These calculated values have been blurred a little, so none is exact

Calculations on a defect pair of substitutional gallium on the germanium site and an interstitial hydrogen atom in rutile GeO$_{2}$ with approximate HSE06 yield a binding energy (positive if they attract) (Ga_Ge(-1) + H_i(+1) → Ga_Ge–H_i(0)) of 0.47 eV.
With approximate HSE06, we obtain for a defect pair of a substitutional sulfur dopant and a substitutional tin dopant in diamond-cubic Ge a binding energy (positive if they attract) (Fermi level at mid-gap) of -0.52 eV.
Calculations on a vacancy of O next to a vacancy of O in HfZrO4 (Pc) (an ordered alloy) with approximate HSE06 yield a binding energy (positive if they attract) (v_O(-1) + v_O(-1) → v_O–v_O(-2)) of 0.71 eV.
With approximate HSE06, we obtain for a defect pair of substitutional silicon on the aluminum site and a vacancy on the aluminum sublattice in wurtzite AlN (P6$_{3}$mc) (remark: v_Al can rearrange into a lower defect) a binding energy (positive if they attract) (Si_Al(+1) + v_Al(-1) → Si_Al–v_Al(0)) of 1.16 eV.
Calculations on a defect pair of substitutional carbon on the oxygen site and substitutional yttrium on the zirconium site in monoclinic ZrO$_{2}$ with approximate HSE06 (remark: C_O–Y_Zr(+5) may not be converged; C_O(+6) may not be converged) yield a binding energy (positive if they attract) (C_O(+6) + Y_Zr(-1) → C_O–Y_Zr(+5)) of 2.06 eV.
With approximate HSE06, we obtain for a defect pair of substitutional phosphorus on the carbon site and an interstitial oxygen atom in 4H-SiC a binding energy (positive if they attract) (P_C(+1) + O_i(-2) → P_C–O_i(-1)) of 0.32 eV.
With approximate HSE06, we obtain for a defect pair of an interstitial fluorine atom and an interstitial fluorine atom in Ga1 In1 O4 Zn1 (P2/m) (an ordered alloy) (remark: F_i can rearrange into a lower defect) a binding energy (positive if they attract) (F_i(0) + F_i(0) → F_i–F_i(0)) of 3.15 eV.
Calculations on a defect pair of substitutional tellurium on the phosphorus site and a vacancy on the phosphorus sublattice in 3C-GaP with approximate HSE06 (remark: Te_P–v_P can rearrange into a lower defect; v_P can rearrange into a lower defect) yield a binding energy (positive if they attract) (Te_P(+1) + v_P(+1) → Te_P–v_P(+2)) of 0 eV.
With approximate HSE06, we obtain for a defect pair of substitutional tungsten on the indium site and a vacancy on the indium sublattice in bixbyite In$_{2}$O$_{3}$ (Ia$\bar{3}$) a binding energy (positive if they attract) (Fermi level at mid-gap) of 1.84 eV.
With approximate HSE06, we obtain for a defect pair of substitutional beryllium on the boron site and substitutional carbon on the boron site in B1 N1 (F$\bar{4}$3m) a binding energy (positive if they attract) (between neutral defects) of 5.98 eV.
Calculations on a defect pair of substitutional lutetium on the hafnium site and substitutional tantalum on the hafnium site in monoclinic HfO$_{2}$ with approximate HSE06 yield a binding energy (positive if they attract) (Lu_Hf(-1) + Ta_Hf(-1) → Lu_Hf–Ta_Hf(-2)) of -0.35 eV.
With approximate HSE06, we obtain for a defect pair of a vacancy on the aluminum sublattice and a vacancy on the oxygen sublattice in sapphire (Al$_{2}$O$_{3}$) (remark: v_Al can rearrange into a lower defect) a binding energy (positive if they attract) (between neutral defects) of 7.48 eV.
Calculations on a defect pair of substitutional aluminum on the zinc site and substitutional tin on the zinc site in wurtzite ZnO with approximate HSE06 yield a binding energy (positive if they attract) (Al_Zn(+1) + Sn_Zn(+1) + e⁻ → Al_Zn–Sn_Zn(+1)) of -0.22 eV.
With approximate HSE06, we obtain for a defect pair of substitutional lanthanum on the calcium site and a vacancy on the fluorine sublattice in Ca1 F2 (Fm$\bar{3}$m) (remark: the host may rearrange around La_Ca(-1)) a binding energy (positive if they attract) (La_Ca(-1) + v_F(-1) → La_Ca–v_F(-2)) of 0.15 eV.
Calculations on a defect pair of a substitutional aluminum dopant and a silicon vacancy in diamond cubic Si (Fd$\bar{3}$m) with approximate HSE06 yield a binding energy (positive if they attract) (between neutral defects) of 1.68 eV.
With approximate HSE06, we obtain for a defect pair of substitutional calcium on the gallium site and substitutional scandium on the gallium site in hexagonal GaN a binding energy (positive if they attract) (Ca_Ga(0) + Sc_Ga(0) → Ca_Ga–Sc_Ga(0)) of -0.23 eV.
Calculations on a defect pair of substitutional sulfur on the oxygen site and an interstitial hydrogen atom in alpha-quartz SiO$_{2}$ (P3$_{2}$21) with approximate HSE06 yield a binding energy (positive if they attract) (S_O(0) + H_i(-1) → S_O–H_i(-1)) of 0.65 eV.
With approximate HSE06, we obtain for a defect pair of substitutional gallium on the tin site and substitutional nitrogen on the oxygen site in tetragonal SnO a binding energy (positive if they attract) (Fermi level at the valence band's top) of -0.07 eV.
Calculations on a defect pair of substitutional sulfur on the oxygen site and substitutional sulfur on the oxygen site in β-Ga$_{2}$O$_{3}$ with approximate HSE06 yield a binding energy (positive if they attract) (S_O(0) + S_O(0) → S_O–S_O(0)) of 0.06 eV.
Calculations on a vacancy of S next to a vacancy of S in 2H-WS2 (P63/mmc) with approximate HSE06 yield a binding energy (positive if they attract) (Fermi level at mid-gap) of 0.02 eV.
With approximate HSE06, we obtain for a defect pair of substitutional magnesium on the aluminum site and substitutional magnesium on the aluminum site in rhombohedral LaAlO$_{3}$ (R$\bar{3}$c) (remark: the host may rearrange around Mg_Al–Mg_Al(0)) a binding energy (positive if they attract) (between neutral defects) of 0.9 eV.
Calculations on a defect pair of substitutional magnesium on the scandium site and substitutional silicon on the scandium site in bixbyite Sc$_{2}$O$_{3}$ with approximate HSE06 yield a binding energy (positive if they attract) (Mg_Sc(0) + Si_Sc(+1) → Mg_Sc–Si_Sc(+1)) of 0.55 eV.
Calculations on a defect pair of substitutional hafnium on the lanthanum site and an interstitial hydrogen atom in hexagonal La$_{2}$O$_{3}$ (P$\bar{3}$m1) with approximate HSE06 yield a binding energy (positive if they attract) (Hf_La(+1) + H_i(-1) → Hf_La–H_i(0)) of 0.69 eV.
With approximate HSE06, we obtain for a defect pair of substitutional phosphorus on the sulfur site and substitutional rhenium on the molybdenum site in 2H-MoS$_{2}$ (remark: the donor level of Re_Mo is probably too deep) a binding energy (positive if they attract) (between neutral defects) of 1.91 eV.